formula; symmetry; functional; remark; result
cubic Ni6Lu3Si2; Im-3m; ML-r2SCAN meta-GGA; -; estimated energy gap 0.0 eV
trigonal InCdCsCl6; P312; ML-r2SCAN+rVV10; -; valence-band hole effective mass 11 m_e
orthorhombic Sn3FeCa8; Fddd; ML-DFT (PBEsol); -; bulk modulus B0 34 GPa
a-Zr0.55Hf0.45O2; -; ML-r2SCAN+rVV10; a learned potential made the glass; formation energy E_f -3.7 eV per atom